Machine-learning estimates, not calculations

Task: estimate the estimated r2SCAN+rVV10 result for Pm-3m ThTe(110) on R-3c LaCuO3(10-14).
Answer: interface separation energy 5.88 J/m^2

Task: estimate the estimated r2SCAN+rVV10 result for cubic GaP(111)B covered by cubic Ba₃SnO(111) (remark: this method failed a lab check: work of separation).
Answer: interface separation energy 2.16 J/m^2

Task: estimate the estimated r2SCAN+rVV10 result for P42/mnm Ti2N(110) on I-42d CuBSe2(101) (remark: this method failed a lab check: work of separation).
Answer: interface separation energy 3.07 J/m^2

Task: estimate the estimated r2SCAN+rVV10 result for trigonal BaSb₂O₆(10-12) covered by hexagonal Ru(10-10) (remark: this method failed a lab check: work of separation).
Answer: interface separation energy 1.89 J/m^2